Machine-learning estimates, not calculations

| formula | functional | remark | W_sep [J m-2] |
|---|---|---|---|
| P63/mmc Zr2InN(0001) on Pm-3m SrTiO3(100) | ML-estimated r2SCAN+rVV10 | this method failed a lab check: work of separation | 3.12 |
| F-43m NiMnSb(110) on Immm RbO(011) | ML-estimated r2SCAN+rVV10 | this method failed a lab check: work of separation | 0.4 |
| Zn2SnO4(010) [spinel (110)] covered by TaB2(10-11) | ML-estimated r2SCAN+rVV10 | this method failed a lab check: work of separation | 2.65 |
| Sr3Ti2O7(001) covered by rhombohedral MoS2(0001) | ML-estimated r2SCAN+rVV10 | - | 0.46 |
| Zr(10-11) covered by DyH2(111) | ML-estimated r2SCAN+rVV10 | - | 2.14 |
| Cu(111) covered by MoSi2(110) | ML-estimated r2SCAN+rVV10 | - | 3.58 |
| TaSb2(20-1) covered by Ti(0001) | ML-estimated r2SCAN+rVV10 | - | 3.03 |
| BiOI(001) covered by Ba3SnO(111) | ML-estimated r2SCAN+rVV10 | this method failed a lab check: work of separation | 0.83 |
| NbGe2(0001) covered by BaAg5(0001) | ML-estimated r2SCAN+rVV10 | - | 1.95 |
| Cmcm InI(001) on Pna21 MgSiN2(120) | ML-estimated r2SCAN+rVV10 | - | 1 |
| P21/c Ca3WO6(001) on F-43m BeTe(100) | ML-estimated r2SCAN+rVV10 | - | 2.1 |
| I41md TaAs(001) on Cmcm DyCl3(010) | ML-estimated r2SCAN+rVV10 | this method failed a lab check: work of separation | 0.88 |